Estimated by a model fitted to DFT

With estimated r²SCAN+rVV10, we obtain for orthorhombic Ru2Si(100)/hexagonal Ti3SiC2(0001) a work of separation per unit area of 5.52 J m⁻².
With estimated r²SCAN+rVV10, we obtain for tetragonal IrO2(100)/tetragonal Zr3GeO8(101) (remark: this method failed a lab check: work of separation) a work of separation per unit area of 2.66 J m⁻².